Mo dissolved in Co at 850 K was studied in ML-r2SCAN meta-GGA, where its grain boundary segregation free energy equals -0.3 eV.

Within ML-r2SCAN meta-GGA, Mg dissolved in Cu at 750 K is found to have a grain boundary segregation free energy of -0.4 eV.

In dissolved in Al at 400 K was studied in ML-r2SCAN meta-GGA, where its grain boundary segregation free energy equals -0.5 eV.

Os in Pt at 600 K was studied in ML-r2SCAN meta-GGA, where its grain boundary segregation free energy equals 0.0 eV.

Within ML-r2SCAN meta-GGA, O dissolved in Au at 650 K is found to have a grain boundary segregation free energy of -0.4 eV.

La dissolved in Al at 650 K was studied in ML-r2SCAN meta-GGA, where its grain boundary segregation free energy equals -1.8 eV.

La dissolved in Al at 450 K was studied in ML-r2SCAN meta-GGA, where its grain boundary segregation free energy equals -1.8 eV.

Within ML-r2SCAN meta-GGA, P dissolved in Rh at 450 K is found to have a grain boundary segregation free energy of -1.5 eV.

Se dissolved in Pd at 500 K was studied in ML-r2SCAN meta-GGA, where its grain boundary segregation free energy equals -0.8 eV.

Within ML-r2SCAN meta-GGA, Br dissolved in Ag at 500 K is found to have a grain boundary segregation free energy of -0.6 eV.

In dissolved in Rh at 550 K was studied in ML-r2SCAN meta-GGA, where its grain boundary segregation free energy equals -0.5 eV.

Pb dissolved in Au at 700 K was studied in ML-r2SCAN meta-GGA, where its grain boundary segregation free energy equals -0.5 eV.

Cl dissolved in Al at 400 K was studied in ML-r2SCAN meta-GGA, where its grain boundary segregation free energy equals -1.4 eV.

Ge dissolved in Co at 550 K was studied in ML-r2SCAN meta-GGA, where its grain boundary segregation free energy equals -0.3 eV.

Within ML-r2SCAN meta-GGA, Ga dissolved in Cu at 500 K is found to have a grain boundary segregation free energy of -0.2 eV.

Within ML-r2SCAN meta-GGA, H dissolved in Ag at 600 K is found to have a grain boundary segregation free energy of 0.0 eV.